Cd5TeS4 in I-4m2, Zn on Cd's site, in the growth that favours it most / ML-r²SCAN+rVV10 with HSE06 band edges (remark: further charges may be stable) / formation energy with Fermi level at valence band top (charge -1): 2.4 eV